Formula & Space group & Method & Effective mass of a hole (m*$_h$) [m_e] \\
\hline
MgBeH$_4$ & I4$_1$/amd & ML-r2SCAN+rVV10 & 0.99 \\
YbB$_4$O$_7$ & P2$_1$ & ML-r²SCAN & 48 \\
Pb$_3$NdAlTi$_3$O$_{12}$ & Cm & ML-r²SCAN & 0.83 \\
Ra2TiSnO6 & Fm-3m & ML-r²SCAN & 2.23 \\
double perovskite NaLaMgWO$_6$ & C2/m & ML-r²SCAN & 3.4 \\
Sr2Ac2S5 & P-1 & ML-r2SCAN+rVV10 & 1.48 \\
C12H24Cl2CaN6O7 & C2 & ML-r2SCAN+rVV10 & 10.3 \\
Ag$_2$MgBr$_4$ & I$\bar{4}$2m & ML-r2SCAN+rVV10 & 2.04 \\
Ba4Te3S & Pmmm & ML-r2SCAN+rVV10 & 0.68 \\
ammonium azide & P2$_1$/c & ML-r2SCAN+rVV10 & 4.3 \\
Pb$_2$HgO$_2$ICl & Cm & ML-r2SCAN+rVV10 & 1.14 \\
Rb$_2$ReH$_9$ & P$\bar{6}$2m & ML-r²SCAN & 11.7 \\